The following values are all machine-learning estimates of the named functional's results, rather than calculations or measurements. Some random noise has been added.

According to ML-r2SCAN, the segregation energy (dopant energy at the best interface site minus that inside the semiconductor) for an interstitial vanadium atom at the interface that SiGe(110) forms with Cr3Si (remark: an idealized interface) equals -3.2 eV.
The ML-r2SCAN result for the solute segregation energy (energy with the dopant at its preferred interface site less that with it in the semiconductor) of Ta at an interstitial site in the interfacial region of amorphous B0.9Hf0.1O1.55/Si(001) (remark: an idealized interface; a learned potential made the glass) is 0.1 eV.
For a dopant-vacancy complex of composition SBi2V in germanium, ML-HSE06 gives the overall cluster binding energy (all species neutral, positive when more stable than the fully separated parts) as 5.6 eV.
The binding energy (energy released when two neutral defects form a neutral pair) for substitutional Se on the Si site directly beside an interstitial Cu atom in SiGe, ordered as zinc blende (the real alloy is random), according to ML-HSE06, is about 0.5 eV.
According to ML-r2SCAN, the dopant segregation energy (best interface site relative to the semiconductor interior, negative if the interface is preferred) for a single Be atom replacing Si at an interface site in the YNi (relaxed from COD 2106095)/Si(001) stack (remark: an idealized interface) equals -2.0 eV.
The value we adopt for the ML-r2SCAN+rVV10 work of separation (relaxed, with the impurity staying on whichever surface gives the lower energy) of an interface holding a sheet density of 6.2e14 O atoms per cm² between Ni(001) and X2 oxyorthosilicate-type Y2SiO5(001) (remark: this method failed a lab check: a work of adhesion's change between two substrates) is 1.1 J/m2.
The ML-r2SCAN+rVV10 result for the relaxed film-substrate work of separation of an overlayer of CuAu(101) on cuprite-type Cu2O(111) with 6.5 atoms of H per square nanometre at the buried interface (remark: this method failed a lab check: a work of adhesion's change between two substrates) is 1.2 J/m².
